ML estimates for real and hypothetical materials (not first-principles results)

| Formula | Symmetry | System | Theory | Remark | Ionization energy [eV] |
|---|---|---|---|---|---|
| cubic Cs₂HfNp₂Ti₂O₁₃ | Fm3̄m, cubic | (110) surface plane, from the bulk band edges | ML-DFT (r2SCAN) | - | 5.99 |
| Ca4MgSe5 | Immm | (015) surface, from the bulk band edges | ML-DFT (r2SCAN) | - | 4.98 |
| orthorhombic BaZnPtTe₃ | Cmc2₁, orthorhombic | (010) surface plane, from the bulk band edges | ML-DFT (r2SCAN) | - | 4.54 |
| triclinic NbAsF₁₀ | P1̄, triclinic | (010) surface plane, from the bulk band edges | ML-hybrid DFT (HSE06) | - | 11.76 |
| monoclinic MgNi₄O₅ | C2/m, monoclinic | (101) surface plane, from the bulk band edges | ML-r2SCAN+U | - | 5.14 |
| triclinic Y₆TiI₁₀ | P1̄, triclinic | (011) surface plane, from the bulk band edges | ML-r2SCAN+rVV10 | - | 3.88 |
| orthorhombic TeSbS | Pca2₁, orthorhombic | (100) surface plane, from the bulk band edges | ML-hybrid DFT (HSE06) | - | 5.01 |
| rhombohedral K₂Na₂HgP₂ | R3̄m, rhombohedral | (101̄4) surface plane, from the bulk band edges | ML-hybrid DFT (HSE06) | - | 3.15 |
| orthorhombic KTmZnTe₃ | Fmmm, orthorhombic | (102) surface plane, from the bulk band edges | ML-hybrid DFT (HSE06) | 4f levels left out | 4.93 |
| Ca4HfN4 | P-1 | (133) surface, from the bulk band edges | ML-hybrid DFT (HSE06) | - | 2.98 |
| LiVO3 | R3c | (01-18) surface, from the bulk band edges | ML-hybrid DFT (HSE06) | - | 9.11 |
| Sr2CaO3 | Pnma | (100) surface, from the bulk band edges | ML-hybrid DFT (HSE06) | - | 4.73 |